Within ML-r2SCAN+rVV10, ordered Ge0.0625Sn0.9375O (Pm, No. 6) is found to have a predicted band gap of 1.4 eV.